orthorhombic Cs₂NaInAs₂ (No. 72) by ML-r²SCAN → mean lattice thermal conductivity with one isotope of each element at 300 K by the Boltzmann equation in r2SCAN 1.16 W/(m K)
tetragonal SrCaMnTiO₆ (No. 99), absolute temperature 300 K by ML-r²SCAN+U → isotopically pure lattice thermal conductivity 5.7 W/(m K)
monoclinic Ge₄Si₅O₁₈ (No. 15), temperature: 300 by ML-r²SCAN → mean lattice thermal conductivity with one isotope of each element at 300 K by the Boltzmann equation in r2SCAN 3.5 W/(m K)
CsGdHgS3 (Cmcm), at 300 K by ML-r²SCAN+rVV10 → isotopically pure lattice thermal conductivity 1.23 W/(m K)
monoclinic SrNb₂V₂O₁₁ (No. 9) by ML-r²SCAN → mean lattice thermal conductivity with one isotope of each element at 300 K by the Boltzmann equation in r2SCAN 1.35 W/(m K)
orthorhombic LiRbPbO₄ (No. 74) by ML-r²SCAN → mean lattice thermal conductivity with one isotope of each element at 300 K by the Boltzmann equation in r2SCAN 1.84 W/(m K)
orthorhombic Ba₃PbO₄ (No. 31) by ML-r²SCAN → mean lattice thermal conductivity with one isotope of each element at 300 K by the Boltzmann equation in r2SCAN 1.58 W/(m K)
tetragonal ScHg₂InTe₄ (No. 82), temperature: 300 by ML-r²SCAN → mean lattice thermal conductivity with one isotope of each element at 300 K by the Boltzmann equation in r2SCAN 0.34 W/(m K)
triclinic lanthanum heptatantalate (No. 1), temperature: 300 by ML-r²SCAN → mean lattice thermal conductivity with one isotope of each element at 300 K by the Boltzmann equation in r2SCAN 3.4 W/(m K)
tetragonal AgZn₂GdTe₄ (No. 82), temperature: 300 by ML-r²SCAN+rVV10 → mean lattice thermal conductivity with one isotope of each element at 300 K by the Boltzmann equation in r2SCAN 1.33 W/(m K)
tetragonal Ca₇SnMo₈O₃₂ (No. 82), absolute temperature 300 K by ML-r²SCAN → isotopically pure lattice thermal conductivity 1.41 W/(m K)
triclinic La₄Mg₃TiAu₂O₁₄ (No. 2), temperature: 300 by ML-r²SCAN → mean lattice thermal conductivity with one isotope of each element at 300 K by the Boltzmann equation in r2SCAN 3.6 W/(m K)
monoclinic La₅O₂NSe₄ (No. 12), absolute temperature 300 K by ML-r²SCAN → isotopically pure lattice thermal conductivity 2.14 W/(m K)
trigonal ScSeF (No. 156), absolute temperature 300 K by ML-r²SCAN+rVV10 → isotopically pure lattice thermal conductivity 6.6 W/(m K)
monoclinic Ga₄Ge₃O₁₂ (No. 12), temperature: 300 by ML-r²SCAN → mean lattice thermal conductivity with one isotope of each element at 300 K by the Boltzmann equation in r2SCAN 15.3 W/(m K)
monoclinic Fe₂Ge₂O₇ (No. 12) by ML-r²SCAN → mean lattice thermal conductivity with one isotope of each element at 300 K by the Boltzmann equation in r2SCAN 4.7 W/(m K)
monoclinic PdAlTeO₆ (No. 15), absolute temperature 300 K by ML-r²SCAN → isotopically pure lattice thermal conductivity 15.8 W/(m K)
trigonal neodymium oxyselenide (No. 164) by ML-r²SCAN → mean lattice thermal conductivity with one isotope of each element at 300 K by the Boltzmann equation in r2SCAN 14.5 W/(m K)
Mg3MoN4 (P63mc), at 300 K by ML-r²SCAN → isotopically pure lattice thermal conductivity 41 W/(m K)
orthorhombic AgZnGaS₃ (No. 20) by ML-r²SCAN+rVV10 → mean lattice thermal conductivity with one isotope of each element at 300 K by the Boltzmann equation in r2SCAN 2.25 W/(m K)
triclinic BeAl₂CoAgO₆ (No. 1), absolute temperature 300 K by ML-r²SCAN → isotopically pure lattice thermal conductivity 10.9 W/(m K)
orthorhombic SrPb₆Cu₂S₈ (No. 21), absolute temperature 300 K by ML-r²SCAN → isotopically pure lattice thermal conductivity 0.72 W/(m K)
cubic Li₃La₃As₄ (No. 220), absolute temperature 300 K by ML-r²SCAN → isotopically pure lattice thermal conductivity 2.82 W/(m K)
hexagonal Tm₃TiMn₂O₉ (No. 185), absolute temperature 300 K by ML-r²SCAN+U → isotopically pure lattice thermal conductivity 6.6 W/(m K)